Estimates from a network trained on simulations for materials that may not exist.

When orthorhombic In4Pt4Y3 (Immm, orthorhombic) is calculated with ML-r2SCAN, the bare plasma frequency ωpl is 3.79 eV.
When rhombohedral In5Ir2La3Si2Sr2 (R3m, rhombohedral) is calculated with ML-r²SCAN+rVV10, the bare plasma frequency ωpl is 2.46 eV.
We ran ML-r2SCAN on orthorhombic FeLa2Mg2 (Cmmm, orthorhombic) and found that its bare plasma frequency ωpl is 3.09 eV.
When rhombohedral Ga3Te4 (R-3m, rhombohedral) is calculated with ML-r²SCAN+rVV10, the bare plasma frequency ωpl is 3.61 eV.